Estimates, from a fitted model

For each compound: ML-estimated band gap [eV]; ML-estimated formation enthalpy [eV atom⁻¹]
K12Ce2Zr3Br18Cl12 is 3.20 -2.11
rhombohedral ScCsSe2 (R-3m) is 2.39 -1.84
Si0.6C0.4 is 1.99 -0.24
Ca3Ga2H3Cl3O6 is 5.49 -2.33
Cs6Sc2P6Pd3S21 is 2.14 -1.03
K3NbSe4 is 2.52 -1.25
NaTe2NbO7 is 3.54 -1.84
Hf0.95Sn0.05Zr2Se6 is 1.00 -1.47
SbH6SeBr3O2 is 2.67 -0.68
Cs2HgGe3Se8 is 2.17 -0.64
CsHf0.02W2.98I3Cl4 is 2.10 -0.92
Al(ClO3)3 is 7.41 -0.54
Sr6Al4B14O33 is 5.62 -3.04
ZnCu2Si0.7Pb0.3S4 is 2.34 -0.65
Na2LiGaP2 is 1.87 -0.64
VNdTe2O8 is 2.70 -2.13